* LuBi2O4Br [#123]: ML-r²SCAN phonon contribution to the Helmholtz free energy (T = 1000 K) -328 meV/atom
* Ti4AlGeB2 [#187]: ML-r²SCAN lowest free-carrier plasma energy 2.1 eV
* Gd2SnMoO8 [#65]: ML-r²SCAN ratio of bulk to shear moduli (K/G) 2.4
* C10H24PbCl2P4Se2 [#2]: ML-r2SCAN and r2SCAN+rVV10 normal-incidence reflectance below the band gap 0.09
* Zr3V2Si3S16 [#12]: ML-r2SCAN + spin-orbit coupling VB spin-splitting coefficient α 0.000 eV Å
* GaFCl [#12]: ML-r2SCAN+rVV10 hole DOS effective mass 3.2 mₑ
* Ca7Ti2RuWS8O8 [#88]: ML-r2SCAN shifted to the HSE06 gap direct-transition absorption coefficient α(589 nm) 4 per μm
* GaPoBr [Pnnm]: ML-r2SCAN shifted to the HSE06 gap + spin-orbit coupling optical anisotropy Δn (589 nm) 0.7
* Hf3InNi2Al3 [P-62m]: ML-r²SCAN bulk modulus 139 GPa
* La5Zr5Al4ZnAg [Pmm2]: ML-r²SCAN mass density 5.9 g/cm³
* Zn3Pt [Pmma]: ML-r²SCAN ΔEf with SOC -0.4 eV per atom
* Fe8Te3Se9 [R-3]: ML-r2SCAN+rVV10 saturation magnetization 0.01 T